ML estimates for materials that may not exist (not simulated directly):

Compound	Space group	Method	ε(0)
BiTl2NdSe4	R-3m	ML-r²SCAN and r²SCAN+rVV10	47.1